# Learned estimates of DFT results for possibly hypothetical materials (not first-principles results)

compound & space group & method & magnetisation [T] \\
\hline
VRh$_{4}$Pt$_{4}$ & I4/mmm, no. 139 & ML-DFT (r2SCAN) & 0.056 \\